Pm-3m NdCd(100) on Fm-3m Co(100) was studied in ML-r2SCAN+rVV10 (remark: this method failed a lab check), where its interfacial work of separation equals 3.0 J m-2. Within ML-r²SCAN, the (02-21) facet of NaSr₂(TeO₄)(SeO₄)(OH) [P3₁21, trigonal] is found to have an ionisation energy of 6.4 eV. Within ML-r2SCAN+rVV10 with HSE06 band edges, rhombohedral AgScO₂(0001) with a trigonal Cs₂PtC₂(11-20) overlayer is found to have a valence band offset ΔEv (positive if lower in AgScO₂) of 1.5 eV. The (011) facet of Hf₃Sn₂B₃ [Imma, orthorhombic] was studied in ML-RPBE, where its E_ads(H) from RPBE equals -0.5 eV. The Sn–Ru exchange defect in Mn₁₂RuSn₃ [Im-3m, cubic] (charge: 0) was studied in ML-r²SCAN, where its E_f (close antisite pair) equals 0.6 eV. NbSiW17S35 [P3m1] was studied in ML-r2SCAN+rVV10, where its estimated electronic band gap equals 0.0 eV. Within ML-r2SCAN+rVV10, a neutral Te monovacancy in Ce₅CuTe₄ [Immm, orthorhombic] (Te-rich) is found to have a formation enthalpy of 4.5 eV. LaMo₂InO₉ [C2/c, monoclinic] was studied in ML-HSE06, where its heat of formation equals -2.3 eV atom⁻¹. The (001) facet of Rb₂Ge₂S₅ [C2/c, monoclinic] was studied in ML-r²SCAN, where its γ_surf equals 0.1 J m-2. The (130) facet of BaCdO₂ [Cmcm, orthorhombic] was studied in ML-r²SCAN, where its ionisation energy equals 3.7 eV. amorphous SiO2/HfO2 with an oxide layer of 75% Sr and 25% Ce was studied in ML-r²SCAN (remark: a learned potential made the glass; this method failed a lab check; the HfO2 is largely crystalline), where its shift in threshold voltage equals -0.91 V. The (011) surface of CuSe6F2 [P-1] was studied in ML-r²SCAN, where its adsorption energy of CH₃ calculated with the r²SCAN functional equals 0.9 eV. As–Sb–Se–S glass (17 at.% As, 16 at.% Sb, 20 at.% Se and 47 at.% S) was studied in ML-r2SCAN+D3 (remark: a learned potential made the glass), where its estimated band gap excluding tail states equals 1.6 eV. SnMn₂(P₂O₇)₂ [P-1, triclinic] was studied in ML-HSE06, where its estimated electronic band gap equals 3.5 eV. The (101) facet of PtTe₄ [P4/m, tetragonal] was studied in ML-r2SCAN+rVV10, where its work function equals 4.7 eV. Within ML-r²SCAN, Pd₅GaAl₂ [Pbam, orthorhombic] is found to have a heat of formation of -0.8 eV atom⁻¹.